Estimates for ideal, clean interfaces

1. Fd-3m Ge(110) on Pnnm OsP2(010): ML-r²SCAN+rVV10 W_sep 1.87 J/m^2
2. Fddd TiGe2(010) on P-3m1 TiTe2(0001): ML-r²SCAN+rVV10 W_sep 0.55 J/m^2
3. I4/mcm V5Si3(101) on P2/c InTaO4(010): ML-r²SCAN+rVV10 (remark: this method failed a lab check: work of separation) W_sep 2.6 J/m^2
4. film of NaTl-type LiGa (110) on fcc Cu (111): ML-r²SCAN+rVV10 W_sep 2.39 J/m^2
5. P3121 IrGe4(10-10) on I4/mmm MoSi2(001): ML-r²SCAN+rVV10 W_sep 2.38 J/m^2
6. F-43m CdTe(100) on Pnma AlO2H(100): ML-r²SCAN+rVV10 W_sep 0.29 J/m^2
7. film of fcc Ag (110) on cubic V3Sn (110): ML-r²SCAN+rVV10 W_sep 3.46 J/m^2
8. film of trigonal Sc2C (0001) on MAX-phase V2GaC (10-10): ML-r²SCAN+rVV10 W_sep 2.23 J/m^2
9. film of cubic Cu3Au (100) on orthorhombic ZrGe2 (001): ML-r²SCAN+rVV10 W_sep 2.71 J/m^2
10. film of orthorhombic V3B4 (001) on monoclinic TaS3 (10-1): ML-r²SCAN+rVV10 W_sep 2.17 J/m^2
11. P63/mmc Hf3Al3C5(0001) on Fm-3m Co(100): ML-r²SCAN+rVV10 W_sep 3.52 J/m^2
12. film of hexagonal MoS2 (0001) on tetragonal AgTcO4 (001): ML-r²SCAN+rVV10 W_sep 0.32 J/m^2